{"compound": "interface of K0.5Ag0.5NbO3 with Ba0.5Pb0.5HfO3, pseudomorphic on Sr0.5Pb0.5TiO3(001)", "method": "an ML model of a dielectric-dependent hybrid with spin–orbit coupling", "remark": "this method failed a lab check", "valence band step from Ba0.5Pb0.5HfO3 to K0.5Ag0.5NbO3 [eV]": -0.26}
{"compound": "interface of β-Al1.25In0.25Ga0.5O3 with β-In0.25Ga1.75O3, pseudomorphic on β-Al0.75In0.5Ga0.75O3(010)", "method": "an ML model of a dielectric-dependent hybrid with spin–orbit coupling", "remark": "this method failed a lab check", "valence band step from β-In0.25Ga1.75O3 to β-Al1.25In0.25Ga0.5O3 [eV]": -0.11}
{"compound": "interface of PbSn0.25Ti0.75O3 with SrSn0.5Ge0.5O3, pseudomorphic on BiScO3(001)", "method": "an ML model of a dielectric-dependent hybrid with spin–orbit coupling", "remark": "this method failed a lab check", "valence band step from SrSn0.5Ge0.5O3 to PbSn0.25Ti0.75O3 [eV]": 1.18}
{"compound": "interface of β-In0.25Ga1.75O3 with β-Al0.75Ga1.25O3, pseudomorphic on β-In0.25Ga1.75O3(−201)", "method": "an ML model of a dielectric-dependent hybrid with spin–orbit coupling", "remark": "this method failed a lab check", "valence band step from β-Al0.75Ga1.25O3 to β-In0.25Ga1.75O3 [eV]": 0.14}
{"compound": "interface of KTa0.25Nb0.75O3 with LaAl0.75Y0.25O3, pseudomorphic on SrHfO3(001)", "method": "an ML model of a dielectric-dependent hybrid with spin–orbit coupling", "remark": "this method failed a lab check", "valence band step from LaAl0.75Y0.25O3 to KTa0.25Nb0.75O3 [eV]": 0.24}
{"compound": "K0.5Ag0.5TaO3/Sr0.5Ca0.5Sn0.25Ti0.75O3 on CaTiO3(001)", "method": "an ML model of a dielectric-dependent hybrid with spin–orbit coupling", "remark": "this method failed a lab check", "valence band step from Sr0.5Ca0.5Sn0.25Ti0.75O3 to K0.5Ag0.5TaO3 [eV]": 0.59}
{"compound": "interface of β-Al0.5In0.5GaO3 with β-AlGaO3, pseudomorphic on β-Al0.75In0.5Ga0.75O3(010)", "method": "an ML model of a dielectric-dependent hybrid with spin–orbit coupling", "remark": "this method failed a lab check", "valence band step from β-AlGaO3 to β-Al0.5In0.5GaO3 [eV]": 0.17}
{"compound": "interface of KTaO3 with SrSnO3, pseudomorphic on KTa0.75Sb0.25O3(001)", "method": "an ML model of a dielectric-dependent hybrid with spin–orbit coupling", "remark": "this method failed a lab check", "valence band step from SrSnO3 to KTaO3 [eV]": 0.47}
{"compound": "interface of β-AlIn0.25Ga0.75O3 with β-Ga2O3, pseudomorphic on β-Al0.5In0.25Ga1.25O3(−201)", "method": "an ML model of a dielectric-dependent hybrid with spin–orbit coupling", "remark": "this method failed a lab check", "valence band step from β-Ga2O3 to β-AlIn0.25Ga0.75O3 [eV]": -0.06}
{"compound": "interface of LaAlO3 with AgTaO3, pseudomorphic on NaSbO3(001)", "method": "an ML model of a dielectric-dependent hybrid with spin–orbit coupling", "remark": "this method failed a lab check", "valence band step from AgTaO3 to LaAlO3 [eV]": -0.78}
{"compound": "interface of Sr0.5Pb0.5Zr0.75Hf0.25O3 with SrSnO3, pseudomorphic on PbHfO3(001)", "method": "an ML model of a dielectric-dependent hybrid with spin–orbit coupling", "remark": "this method failed a lab check", "valence band step from SrSnO3 to Sr0.5Pb0.5Zr0.75Hf0.25O3 [eV]": 1.40}
{"compound": "interface of K0.5Ag0.5NbO3 with KSbO3, pseudomorphic on SrTiO3(001)", "method": "an ML model of a dielectric-dependent hybrid with spin–orbit coupling", "remark": "this method failed a lab check", "valence band step from KSbO3 to K0.5Ag0.5NbO3 [eV]": 0.88}
{"compound": "interface of CaSnO3 with Ba0.5Pb0.5Sn0.25Ti0.75O3, pseudomorphic on LaAl0.75In0.25O3(001)", "method": "an ML model of a dielectric-dependent hybrid with spin–orbit coupling", "remark": "this method failed a lab check", "valence band step from Ba0.5Pb0.5Sn0.25Ti0.75O3 to CaSnO3 [eV]": -1.69}
{"compound": "interface of β-Al0.75Ga1.25O3 with β-Al0.25In0.25Ga1.5O3, pseudomorphic on β-Al1.25In0.5Ga0.25O3(010)", "method": "an ML model of a dielectric-dependent hybrid with spin–orbit coupling", "remark": "this method failed a lab check", "valence band step from β-Al0.25In0.25Ga1.5O3 to β-Al0.75Ga1.25O3 [eV]": 0.01}
{"compound": "interface of NaTaO3 with KTaO3, pseudomorphic on BaTiO3(001)", "method": "an ML model of a dielectric-dependent hybrid with spin–orbit coupling", "remark": "this method failed a lab check", "valence band step from KTaO3 to NaTaO3 [eV]": 0.02}
{"compound": "interface of Ba0.5Sr0.5Hf0.25Sn0.75O3 with PbZrO3, pseudomorphic on Ba0.5Pb0.5Hf0.75Ti0.25O3(001)", "method": "an ML model of a dielectric-dependent hybrid with spin–orbit coupling", "remark": "this method failed a lab check", "valence band step from PbZrO3 to Ba0.5Sr0.5Hf0.25Sn0.75O3 [eV]": -1.39}
{"compound": "interface of β-Al1.5In0.5O3 with β-Al0.25In0.5Ga1.25O3, pseudomorphic on β-Al0.75Ga1.25O3(−201)", "method": "an ML model of a dielectric-dependent hybrid with spin–orbit coupling", "remark": "this method failed a lab check", "valence band step from β-Al0.25In0.5Ga1.25O3 to β-Al1.5In0.5O3 [eV]": -0.42}
{"compound": "interface of SrZr0.25Sn0.75O3 with KTa0.5Nb0.5O3, pseudomorphic on YScO3(001)", "method": "an ML model of a dielectric-dependent hybrid with spin–orbit coupling", "remark": "this method failed a lab check", "valence band step from KTa0.5Nb0.5O3 to SrZr0.25Sn0.75O3 [eV]": -0.50}
{"compound": "interface of LaGa0.75Sc0.25O3 with CaSnO3, pseudomorphic on PbTiO3(001)", "method": "an ML model of a dielectric-dependent hybrid with spin–orbit coupling", "remark": "this method failed a lab check", "valence band step from CaSnO3 to LaGa0.75Sc0.25O3 [eV]": 0.75}
{"compound": "interface of LaScO3 with SrHfO3, pseudomorphic on BiIn0.75Lu0.25O3(001)", "method": "an ML model of a dielectric-dependent hybrid with spin–orbit coupling", "remark": "this method failed a lab check", "valence band step from SrHfO3 to LaScO3 [eV]": 0.53}
{"compound": "interface of β-Al0.75Ga1.25O3 with β-Al0.5In0.25Ga1.25O3, pseudomorphic on β-Al0.25Ga1.75O3(001)", "method": "an ML model of a dielectric-dependent hybrid with spin–orbit coupling", "remark": "this method failed a lab check", "valence band step from β-Al0.5In0.25Ga1.25O3 to β-Al0.75Ga1.25O3 [eV]": -0.12}
{"compound": "interface of β-Al0.75In0.5Ga0.75O3 with β-In0.25Ga1.75O3, pseudomorphic on β-Al0.75Ga1.25O3(001)", "method": "an ML model of a dielectric-dependent hybrid with spin–orbit coupling", "remark": "this method failed a lab check", "valence band step from β-In0.25Ga1.75O3 to β-Al0.75In0.5Ga0.75O3 [eV]": 0.12}
{"compound": "β-Al0.75Ga1.25O3/β-Al1.25In0.5Ga0.25O3 on β-Al1.25Ga0.75O3(−201)", "method": "an ML model of a dielectric-dependent hybrid with spin–orbit coupling", "remark": "this method failed a lab check", "valence band step from β-Al1.25In0.5Ga0.25O3 to β-Al0.75Ga1.25O3 [eV]": -0.33}
{"compound": "interface of β-Al0.25In0.5Ga1.25O3 with β-AlGaO3, pseudomorphic on β-In0.5Ga1.5O3(001)", "method": "an ML model of a dielectric-dependent hybrid with spin–orbit coupling", "remark": "this method failed a lab check", "valence band step from β-AlGaO3 to β-Al0.25In0.5Ga1.25O3 [eV]": 0.18}